Machine-learning estimates, not calculations

Q: What does ML-r2SCAN+rVV10 give for Au(111) [Fm-3m]/Ta3AlC2(0001) [P63/mmc]?
A: The separation work is 3.94 J m-2.

Q: What does ML-r2SCAN+rVV10 give for Ti5Al2C3(0001) [R-3m]/PtCoO2(0001) [R-3m]?
A: The separation work is 7.01 J m-2.

Task: estimate the ML-r2SCAN+rVV10 result for Ta2Se(001) [P4/nmm]/ZrRh3(110) [Pm-3m].
Answer: separation work 1.79 J m-2

Q: What does ML-r2SCAN+rVV10 give for CoSn2(110) [I4/mcm]/Ti2AlC(0001) [P63/mmc]?
A: The separation work is 3.56 J m-2.